Rough figures, taken from calculations and perturbed at random.

In approximate HSE06 hybrid DFT, the Eb (> 0 is attractive) for neutral pair from neutral constituents associated with a Zr substitutional on Si paired with a C substitutional on Si in alpha-quartz silicon dioxide is about 0.8 eV.
What does approximate HSE06 hybrid DFT give for the Eb (> 0 is attractive) for neutral pair from neutral constituents of interstitial H paired with a N substitutional on P in GaP (gallium(III) phosphide)? 1.07 eV.
As for Al on Zn's site next to a vacancy of O in InGaZnO4 (P2/m, an ordered alloy), the Eb (> 0 is attractive) for neutral pair from neutral constituents with approximate HSE06 hybrid DFT comes out at about -0.59 eV.
In the case of interstitial O paired with substitutional Bi in Ge (germanium), the Eb (> 0 is attractive) for neutral pair from neutral constituents from approximate HSE06 hybrid DFT is about -0.31 eV.
We consider Na on Mg's site next to a vacancy of O in MgO (Fm-3m), for which the approximate HSE06 hybrid DFT Eb (> 0 is attractive) for neutral pair from neutral constituents is about 4.2 eV.
Note that the approximate HSE06 hybrid DFT Eb (> 0 is attractive) for neutral pair from neutral constituents for Ga on As's site next to interstitial H in zinc-blende GaAs (F-43m) is 1.97 eV.
Method: approximate HSE06 hybrid DFT; property: Eb (> 0 is attractive) for neutral pair from neutral constituents; structure: interstitial H paired with interstitial H in cubic Cu2O (dicopper oxide) (Pn-3m); value: about 1.3 eV.
For a Zn substitutional on Al paired with a Hf substitutional on Al in alpha-aluminium oxide (R-3c), approximate HSE06 hybrid DFT gives the Eb (> 0 is attractive) for neutral pair from neutral constituents as about 6.28 eV.
In the case of a Ga self-interstitial paired with a Be substitutional on Ga in β-gallia (C2/m) (remark: Be_Ga–Ga_i(+2) has rearranged away from the named sites), the Eb (> 0 is attractive) for neutral pair from neutral constituents from approximate HSE06 hybrid DFT is 4.72 eV.
Within the approximate HSE06 hybrid DFT approximation, the Eb (> 0 is attractive) for neutral pair from neutral constituents for a Sc monovacancy paired with a N substitutional on O in bixbyite scandium(III) oxide takes the value 4.21 eV.
Checked the approximate HSE06 hybrid DFT Eb (> 0 is attractive) for neutral pair from neutral constituents for Sc on Hf's site next to Sc on Hf's site in HfO2 (Pca21) and got 1.2 eV.
In the approximate HSE06 hybrid DFT description of interstitial F paired with a Mg substitutional on In in bixbyite indium sesquioxide (remark: Mg_In–F_i(0) can rearrange into a lower defect; Mg_In–F_i can rearrange into a lower defect; F_i can rearrange into a lower defect), the Eb (> 0 is attractive) for neutral pair from neutral constituents is about 0.16 eV.
The approximate HSE06 hybrid DFT Eb (> 0 is attractive) for neutral pair from neutral constituents for N on O's site next to interstitial H in α-quartz GeO2 (P3121) is 4.94 eV.
At the approximate HSE06 hybrid DFT level, the Eb (> 0 is attractive) for neutral pair from neutral constituents for a Si substitutional on As paired with a B substitutional on Ga in GaAs (gallium(III) arsenide) (remark: B_Ga–Si_As(-1) can rearrange into a lower defect) is 0.00 eV.
Evaluating the Eb (> 0 is attractive) for neutral pair from neutral constituents for an O monovacancy paired with a N substitutional on O in monoclinic hafnium dioxide with approximate HSE06 hybrid DFT gives about 3.07 eV.
Within approximate HSE06 hybrid DFT, the Eb (> 0 is attractive) for neutral pair from neutral constituents for an O substitutional on As paired with an In substitutional on Ga in GaAs (gallium(III) arsenide) comes to about 0.34 eV.
